Surrogate-model predictions

With ML-estimated HSE06, we obtain for substitutional Sn on the In site and one As atom in place of a host In atom side by side in zinc-blende InP (remark: shallow levels aren't counted) a ε(+3/+2) referenced to the valence band edge of 0.31 eV. Calculations on a sodium atom occupying a boron site beside a Mg_B substitution in bulk hexagonal BN with ML-predicted HSE06 (remark: shallow levels aren't counted) yield a transition level above valence band (-2/-3) of 4.31 eV. With surrogate HSE06, we obtain for C at a site normally held by W and Cl at a site normally held by Se side by side in 2H-WSe2 (remark: shallow levels aren't counted) a +1/0 level, VBM-referenced of 0.02 eV. Calculations on Li on Hf's site next to S on O's site in monoclinic HfO2 (space group P21/c) with ML-estimated HSE06 (remark: shallow levels aren't counted) yield a transition level above valence band (+1/-1) of 2.61 eV. With ML-estimated HSE06, we obtain for one Fe atom in place of a host Al atom as a nearest neighbour of Sn at a site normally held by Al in wurtzite AlN (space group P63mc) (remark: shallow levels aren't counted) a ε(+1/0) − E_V of 2.75 eV. With ML-predicted HSE06, we obtain for a C atom at an interstitial site paired with a Li interstitial in Cu2O (space group Pn-3m) (remark: shallow levels aren't counted) a transition level above valence band (+2/+1) of 0.04 eV. With ML-estimated HSE06, we obtain for one Ag atom in place of a host Mg atom paired with the Cu_Mg substitutional defect at nearest-neighbour distance in rock-salt MgO (remark: shallow levels aren't counted) a +2/+1 level relative to the VBM of 0.37 eV. Calculations on Ge on Ga's site next to interstitial Li in α-GaN with ML-HSE06 (remark: shallow levels aren't counted) yield a transition level above valence band (+2/0) of 3.19 eV. Calculations on a complex of yttrium on the beryllium site and an extra, interstitial hydrogen atom in wurtzite BeO (space group P63mc) with surrogate HSE06 (remark: shallow levels aren't counted) yield a +2/0 ionization level above the VBM of 4.48 eV. With ML-predicted HSE06, we obtain for Pd on Si's site next to interstitial Be in silicon (remark: shallow levels aren't counted) a ε(0/-1) − E_V of 0.91 eV. Calculations on zinc substituting for cerium beside a C_O substitution in fluorite CeO2 with ML-estimated HSE06 (remark: shallow levels aren't counted) yield a (+6/+4) level measured from the valence band maximum of 0.37 eV. With estimated HSE06, we obtain for Te substituting for O as a nearest neighbour of one Li atom in place of a host Al atom in alpha-Al2O3 (space group R-3c) (remark: shallow levels aren't counted) a transition level above valence band (+3/+2) of 1 eV. Calculations on the In_Ga-Ti_Ga complex in ZB GaAs with surrogate HSE06 (remark: shallow levels aren't counted) yield a +1/0 thermodynamic level (from VBM) of 0.68 eV. Calculations on a single Ti atom replacing Ge and interstitial Fe side by side in quartz-type GeO2 with surrogate HSE06 (remark: shallow levels aren't counted) yield a location of ε(+2/+1) above the valence band edge of 2.13 eV. With ML-predicted HSE06, we obtain for one As atom in place of a host C atom next to substitutional Mg on the Si site in 4H-SiC (space group P63mc) (remark: shallow levels aren't counted) a thermodynamic charge transition level (0/-1) from the valence band of 0.88 eV. With ML-predicted HSE06, we obtain for C on Te's site next to P on Te's site in zinc-blende ZnTe (remark: shallow levels aren't counted) a transition level for -1/-3 relative to the VBM of 0.68 eV. With ML-HSE06, we obtain for interstitial H with Mo substituting for Ga as its nearest neighbour in beta-Ga2O3 (remark: shallow levels aren't counted) a transition level above valence band (+4/+3) of 1.08 eV. Calculations on fluorine on the oxygen site paired with a Cl_i interstitial in sinoite (Si2N2O) with ML-predicted HSE06 (remark: shallow levels aren't counted) yield a ε(+2/0) above the valence band maximum of 0.9 eV. With ML-HSE06, we obtain for P on the C site paired with a Te_C substitution in diamond (remark: shallow levels aren't counted) a 0/-1 level relative to the VBM of 4.36 eV. Calculations on a single Mg atom replacing Si and the Te_O substitutional defect side by side in α-quartz SiO2 with ML-estimated HSE06 (remark: shallow levels aren't counted) yield a ε(+1/0) − E_V of 2.74 eV. With ML-predicted HSE06, we obtain for the first-neighbour pair formed by a single N atom replacing O and Zn at a site normally held by Y in cubic Y2O3 (space group Ia-3) (remark: shallow levels aren't counted) a transition level above valence band (+2/+1) of 2.03 eV. With estimated HSE06, we obtain for Zn at a site normally held by Zr with F at an interstitial site as its nearest neighbour in monoclinic ZrO2 (space group P21/c) (remark: shallow levels aren't counted) a thermodynamic charge transition level (-1/-3) from the valence band of 2.01 eV. Calculations on Nb on Ga's site next to interstitial Cr in zinc-blende GaP with estimated HSE06 (remark: shallow levels aren't counted) yield a thermodynamic 0/-1 level above the valence band of 2.01 eV. Calculations on the La_In-F_i pair in bixbyite In2O3 with ML-HSE06 (remark: shallow levels aren't counted) yield a transition level above valence band (0/-1) of 0.99 eV. With estimated HSE06, we obtain for Cl on O's site next to W on Si's site in zircon (ZrSiO4) (remark: shallow levels aren't counted) a +1/0 charge-state transition energy above the VBM of 5.13 eV. Calculations on a Ca_La substitution next to a Na_i interstitial in rhombohedral LaAlO3 (space group R-3c) with estimated HSE06 (remark: shallow levels aren't counted) yield a +2/+1 level relative to the VBM of 0.04 eV. Calculations on substitutional As on the S sublattice next to Ti substituting for Mo in 2H-MoS2 (space group P63/mmc) with surrogate HSE06 (remark: shallow levels aren't counted) yield a thermodynamic charge transition level (+1/0) from the valence band of 0.06 eV. Calculations on the P_O-Sc_Hf complex in Hf0.5Zr0.5O2 in hafnia's polar orthorhombic form, with Hf and Zr in alternate (001) planes with surrogate HSE06 (remark: shallow levels aren't counted) yield a transition level for +2/0 relative to the VBM of 2.77 eV. With estimated HSE06, we obtain for As on Si's site next to C on Si's site in β-Si3N4 (space group P63/m) (remark: shallow levels aren't counted) a position of the +1/-1 level above the VBM of 3.19 eV. Calculations on As on La's site next to B on La's site in hexagonal La2O3 with estimated HSE06 (remark: shallow levels aren't counted) yield a thermodynamic +4/+3 level above the valence band of 0.39 eV. Calculations on the nearest-neighbour pair of P substituting for Ge and a single S atom replacing Ge in germanium with ML-predicted HSE06 (remark: shallow levels aren't counted) yield a E(+1/-1) − E_VBM of 0.74 eV. With ML-estimated HSE06, we obtain for the 1NN complex of In on the Zn sublattice with substitutional Zn on the O site in wurtzite ZnO (remark: shallow levels aren't counted) a transition level above valence band (+5/+3) of 0.45 eV.